## Sb3InSe4Br4(201) slab (P1, No. 1)
ML-r2SCAN+rVV10 results
E_surf: 0.23 J/m²

## Li9Sc3B6As7(110) slab (Pmn21, No. 31)
ML-DFT (r2SCAN) results
E_surf: 0.75 J/m²

## ScRu2Al(331) slab (Fm-3m, No. 225)
ML-r2SCAN+rVV10 results
E_surf: 2.37 J/m²

## MnSr3(100) slab (Pm-3m, No. 221)
ML-DFT (r2SCAN) results
E_surf: 0.42 J/m²

## Mo3Al (Pm-3n), (221) surface
ML-DFT (PBEsol) results
E_surf: 3.32 J/m²

## Ti3N(100) slab (Cmme, No. 67)
ML-DFT (r2SCAN) results
E_surf: 2.21 J/m²

## SrSi5O11 (P21/c), (10-2) surface
ML-DFT (r2SCAN) results
E_surf: 1.29 J/m²

## MoZr3Ag6Si2(130) slab (C222, No. 21)
ML-DFT (r2SCAN) results
E_surf: 1.46 J/m²